Estimates, from a fitted model

Columns: ML-estimated highest phonon frequency ω_max [cm⁻¹]; ML-estimated melting point T_m [K]; ML-estimated characteristic Debye temperature [kelvin]
PrGaP₂Rh₂: 372, 1648, 326
SmCeSi₂: 339, 1887, 302
K₀.₃₅Sc₀.₄₁₂₅Y₀.₁₃₇₅I₂: 245, 835, 119
BiFeO₆PbTa: 752, 1473, 313
YFe₃(BO₃)₄ (yttrium ferroborate): 1300, 1490, 583
SbSe₃: 255, 667, 166
Zr₂Lu₂O₇: 801, 2553, 500
AgCsN₂ (P4₂/mmc, #131): 1521, 695, 155
Nb2O2(S2O5)(SO3)2: 1180, 686, 286
Fe₃RbTe₈O₂₁: 802, 1047, 279
WCl₂O₄: 1089, 480, 186
S2O: 864, 330, 192
Zn₂TaErSe₂O₁₂: 931, 1302, 359
Rh₂RbO₄ (Fd-3m, #227): 639, 1470, 301
Ca₂SiS₄ (calcium thiosilicate): 536, 1597, 346
As₂Tl (P6/mmm, #191): 215, 706, 155